Surrogate-model predictions

estimated HSE06 run on wurtzite GaN, I_N substitutional defect in the first coordination shell of a single In atom replacing Ga finished: binding energy when E_F lies at the conduction band's bottom = 0.14 eV
ML-predicted HSE06 run on zinc-blende CdTe [F-43m], one As atom in place of a host Te atom and Sc occupying one Cd site on neighbouring sites finished: binding energy with the Fermi level at the valence band's top = 0.14 eV
ML-HSE06 run on zinc-blende GaP, complex of the F-on-P substitution and the Si_Ga substitutional defect at nearest-neighbour separation (remark: shallow levels aren't counted) finished: energy of the +1/-1 transition above the valence band top = 1.51 eV
estimated HSE06 run on α-Al2O3 [R-3c], C substituting for O paired with Sn in place of one Al atom finished: binding energy at E_F = mid-gap = 1.76 eV
ML-predicted HSE06 run on InGaZnO4 [P2/m], Nb on In's site next to a vacancy of O, an ordered alloy finished: binding energy of the neutral pair = -0.2 eV
surrogate DFT (r2SCAN) run on wurtzite BeO [#186], vanadium diffusing interstitially, charge state 0 finished: migration barrier = 1.2 eV
surrogate HSE06 run on zinc-blende ZnTe, O on the Te sublattice immediately neighbouring a single Li interstitial (remark: shallow levels aren't counted) finished: +1/-1 ionization level above the VBM = 2.2 eV
ML-HSE06 run on bixbyite In2O3, interstitial C next to interstitial N (remark: shallow levels aren't counted) finished: position of the +5/+3 level above the VBM = 0.29 eV
ML-estimated HSE06 run on bixbyite Y2O3, Ti_Y-Ni_i pair (remark: shallow levels aren't counted) finished: ε(+1/0) referenced to the valence band edge = 3.78 eV
ML-HSE06 run on ferroelectric orthorhombic HfO2, P on O's site next to Ti on Hf's site (remark: shallow levels aren't counted) finished: position of the +3/+1 level above the VBM = 2.64 eV
ML-predicted HSE06 run on diamond-cubic Ge, F interstitial in the first coordination shell of Pt on the Ge sublattice finished: binding energy of the complex formed via Pt_Ge(0) + F_i(+1) → Pt_Ge–F_i(+1) = 0.53 eV
estimated r2SCAN run on zircon, ZrSiO4, Fe interstitial, q = +1 finished: rate-limiting migration barrier = 0.44 eV
ML-predicted HSE06 run on Si2N2O [Cmc21], 1NN complex of substitutional Li on the Si site with the C_O substitutional defect (remark: shallow levels aren't counted) finished: transition level above valence band (-2/-3) = 4.65 eV
surrogate HSE06 run on zinc-blende ZnS, Ga on Zn's site next to interstitial H finished: energy lowering upon pairing, Ga_Zn(+1) + H_i(+1) → Ga_Zn–H_i(+2) = -0.38 eV
estimated HSE06 run on 4H-SiC, first-neighbour pair formed by the Pt-on-Si substitution and one Mn atom in an interstitial position finished: binding energy (positive if they attract) (between neutral defects) = 2.83 eV
surrogate HSE06 run on hexagonal GeO2, magnesium substituting for germanium next to a P_O substitution (remark: shallow levels aren't counted) finished: -1/-2 charge-state transition energy above the VBM = 4.82 eV